Source of all values: a machine-learned model estimating the named method's output, not calculations or measurements. Some random noise has been added.

The impurity-modified work of separation that ML-estimated r2SCAN+rVV10 assigns to In(101)/ZrSi2(001) with 3/4 ML of boron between film and substrate (remark: this method has passed no lab check, and failed one on pairs that react) is 1.1 J m⁻².
Using ML-estimated DFT-r2SCAN, we find that the relaxed work of adhesion for the Sc(0001)/VB(111) interface with 0.67 ML of boron (remark: not checked against measurements) is 3.9 J m⁻².
[ML-estimated r2SCAN+rVV10] The relaxed separation work (lower of the values for leaving the impurity on the film or on the substrate) for Cu(001) on TiSi-terminated Ti5Si3(0001) with 1.0e15 nitrogen atoms per square centimetre where the two meet (remark: this method has passed no lab check, and failed one on pairs that react) is 1.5 J m⁻².
For reference, the ML-estimated DFT-r2SCAN work of separation (relaxed, with the impurity staying on whichever surface gives the lower energy) for a layer of In(101) on a substrate of Al-terminated AlB2(0001) with fluorine at 0.86 monolayer coverage sandwiched between them (remark: not checked against measurements) is 0.5 J m⁻².
ML-estimated r2SCAN+rVV10 | the Cr(110)-on-TiB(210) interface carrying an amount of chlorine equivalent to 1/3 ML (remark: this method has passed no lab check, and failed one on pairs that react) | work of separation (relaxed, with the impurity staying on whichever surface gives the lower energy) | about 1.02 J m⁻²
Checked the ML-estimated DFT-r2SCAN relaxed separation work for the Ga(010)/Y2O3(110) boundary decorated with 8.8 atoms/nm² of titanium (remark: not checked against measurements) and got 1.9 J m⁻².
In the ML-estimated r2SCAN+rVV10 description of Sn(100) deposited over 8.4 atoms/nm² of fluorine on 4H-structured SiC(11-20) (remark: this method failed its lab check), the relaxed work of separation (impurity left on the energetically preferred surface) is 1.66 J m⁻².
For the Mo(110)/V-terminated SrVO3(001) interface after the addition of nitrogen at an areal density of 9.1 nm^-2 (remark: not checked against measurements), ML-estimated DFT-r2SCAN gives the relaxed separation work as about 0.9 J m⁻².
Note that the ML-estimated r2SCAN+rVV10 film-substrate work of separation (including relaxation, with the impurity remaining on the surface where it is more stable) for Fe(110) on ZnF2(110) with phosphorus at 2/3 monolayer coverage where the two meet (remark: this method failed a lab check: a work of adhesion's change between two substrates) is 0.3 J m⁻².
For the interface between Al(001) and C49-structured TiSi2(001) containing sulfur at 3/4 monolayer coverage (remark: this method has passed no lab check, and failed one on pairs that react), the work of separation at the ML-estimated r2SCAN+rVV10 level of theory is 1.0 J m⁻².
Result for Ni(111)/rock salt-structured TaN(001) with 7.3 sulfur atoms per square nanometre between film and substrate (remark: not checked against measurements), ML-estimated DFT-r2SCAN level, relaxed work of separation (cost per unit area of detaching the film, with the impurity on the more favourable face): 1.53 J m⁻².
Turning to the Rh(111)-on-KTaO3(110) interface carrying nitrogen at 2/3 monolayer coverage (remark: this method failed a lab check: a work of adhesion's change between two substrates), the ML-estimated r2SCAN+rVV10 impurity-modified work of separation amounts to 0.52 J m⁻².
System: Cd(0001) in contact with tetragonal zirconia-structured HfO2(001) across an interface containing 5.6e14 boron atoms per square centimetre (remark: this method failed a lab check: a work of adhesion's change between two substrates); functional: ML-estimated r2SCAN+rVV10; relaxed separation work (lower of the values for leaving the impurity on the film or on the substrate): about 0.31 J m⁻².
The ML-estimated r2SCAN+rVV10 result for the work of separation (relaxed, with the impurity staying on whichever surface gives the lower energy) of VN(110) covered first with carbon at a coverage of 1/3 ML and then with Cu(001) (remark: this method has passed no lab check, and failed one on pairs that react) is 2.6 J m⁻².
ML-estimated DFT-r2SCAN predicts the relaxed separation energy per unit area for the interface between Ag(111) and Ti5Si3(10-10) containing sulfur at a coverage of 0.55 ML (remark: not checked against measurements) to be about 0.4 J m⁻².
The ML-estimated r2SCAN+rVV10 work of separation (relaxed separated slabs minus the joined interface, per unit area, with the impurity on its preferred side) for Au(111) in contact with BaO-terminated BaZrO3(001) across an interface containing 1/4 ML of fluorine (remark: this method failed a lab check: a work of adhesion's change between two substrates) is 0.7 J m⁻².
We consider Cd(0001) bonded to B-terminated ZrB2(0001) with 9.6e14 hydrogen atoms per square centimetre in between (remark: not checked against measurements), for which the ML-estimated DFT-r2SCAN relaxed work of separation (impurity left on the energetically preferred surface) is 0.13 J m⁻².
